According to ML-r2SCAN+rVV10, P-3m1 La2O3(0001) with a Pmn2_1 Ag3PSe4(110) overlayer (remark: this method failed a lab check) has an interfacial work of separation of 0.5 J/m^2.
According to ML-r2SCAN+rVV10, Fm-3m CeO2(110) with a P6_3/mmc K3As(10-10) overlayer (remark: this method failed a lab check) has an interfacial work of separation of 0.8 J/m^2.
According to ML-r2SCAN+rVV10, R-3m Ca2PI(10-14) with a P4_2/mnm MgF2(100) overlayer, fit 3 (remark: this method failed a lab check) has an interfacial work of separation of 0.6 J/m^2.
According to ML-r2SCAN+rVV10, P42/m PdS(110) on P3221 SiO2(10-10) (remark: this method failed a lab check) has an interfacial work of separation of 1.4 J/m^2.